# Output of a DFT surrogate for real and hypothetical materials

At the ML-DFT (r2SCAN) level, the crystalline TaZrN2/a-Al2O3 interface (remark: a learned potential made the glass) shows an unrelaxed work of separation of 1.06 J/m^2. At the ML-DFT (r2SCAN) level, the Be3Ta/a-ZrO2 interface, interfacial oxygen 4.5 nm⁻² (remark: a learned potential made the glass) shows an unrelaxed work of separation of 3.57 J/m^2. At the ML-DFT (r2SCAN) level, the Hf3Y/a-HfO2 interface (remark: a learned potential made the glass) shows an unrelaxed work of separation of 3.64 J/m^2. At the ML-DFT (r2SCAN) level, the IrTi/a-Al2O3 interface (remark: a learned potential made the glass) shows an unrelaxed work of separation of 2.77 J/m^2. According to ML-DFT (r2SCAN), crystalline Rh3Hf on amorphous HfSiO4 with 2 O/nm² between them (remark: a learned potential made the glass) has an unrelaxed work of separation of 2.24 J/m^2. According to ML-DFT (r2SCAN), the Re3Ir/a-Al2O3 interface (remark: a learned potential made the glass) has an unrelaxed work of separation of 1.96 J/m^2. At the ML-DFT (r2SCAN) level, the Y3Ir/a-HfO2 interface (remark: a learned potential made the glass) shows an unrelaxed work of separation of 3.33 J/m^2. At the ML-DFT (r2SCAN) level, crystalline Hf3ZrN4 on amorphous ZrO2 (remark: a learned potential made the glass) shows an unrelaxed work of separation of 2.94 J/m^2.